Compound	Theory	Electron injection barrier [eV]
Pd(111) on YVO4(110) (zircon structure)	ML-r2SCAN+rVV10 with HSE06 band edges	0.76
Mo(110) on top of Si₃N₄(10−10) (β-silicon nitride type)	ML-r2SCAN+rVV10 with HSE06 band edges	3.24
Ce(111) on LiNbO3(11−20) (lithium niobate structure)	ML-r2SCAN+rVV10 with HSE06 band edges	0.58
Rh(001) on top of β-NaFeO2-type LiGaO₂(100)	ML-r2SCAN+rVV10 with HSE06 band edges	1.98
Au(111) on TiO2-ended BaTiO3(001) (cubic perovskite structure)	ML-r2SCAN+rVV10 with HSE06 band edges	0.54
Ga(010) on top of fluorite-type CaF₂(111)	ML-r2SCAN+rVV10 with HSE06 band edges	3.90
Pt(001) on SnO2(110) (rutile structure)	ML-r2SCAN+rVV10 with HSE06 band edges	0.23
Co(0001) on Sr-ended SrHfO3(010) (orthorhombic perovskite structure)	ML-r2SCAN+rVV10 with HSE06 band edges	2.30
RuAl(110) on top of litharge-type SnO(001)	ML-r2SCAN+rVV10 with HSE06 band edges	-0.20
Al₃Sc(111) on top of lithium niobate-type LiNbO₃(11−20)	ML-r2SCAN+rVV10 with HSE06 band edges	0.63
Ir(001) on top of orthorhombic perovskite-type YAlO₃(100)	ML-r2SCAN+rVV10 with HSE06 band edges	3.81
Ti(0001) on top of rock salt-type LiCl(001)	ML-r2SCAN+rVV10 with HSE06 band edges	2.53
Y(0001) on top of ZrO₂(−111) (baddeleyite type)	ML-r2SCAN+rVV10 with HSE06 band edges	0.84
Al₃Sc(111) on top of rhombohedral perovskite-type LaAlO₃(11−20)	ML-r2SCAN+rVV10 with HSE06 band edges	1.13
Ca(111) on top of lithiophosphate-type Li₃PO₄(010)	ML-r2SCAN+rVV10 with HSE06 band edges	2.46
Ir(111) on top of β-YF3-type YF₃(010)	ML-r2SCAN+rVV10 with HSE06 band edges	4.54
Fe(110) on top of scheelite-type HfGeO₄(112)	ML-r2SCAN+rVV10 with HSE06 band edges	2.54
In(101) on top of scheelite-type SrMoO₄(001)	ML-r2SCAN+rVV10 with HSE06 band edges	0.75
Pt(001) on top of bixbyite-type Y₂O₃(110)	ML-r2SCAN+rVV10 with HSE06 band edges	2.96
Au(111) on top of lithiophosphate-type Li₃PO₄(010)	ML-r2SCAN+rVV10 with HSE06 band edges	5.16
La(111) on top of rock salt-type LiCl(001)	ML-r2SCAN+rVV10 with HSE06 band edges	2.51
Al₃Sc(111) on top of fluorite-type BaF₂(110)	ML-r2SCAN+rVV10 with HSE06 band edges	2.71
CuAu(101) on top of C(111) (diamond type)	ML-r2SCAN+rVV10 with HSE06 band edges	3.83
Cu3Au(111) on BaF2(111) (fluorite structure)	ML-r2SCAN+rVV10 with HSE06 band edges	3.69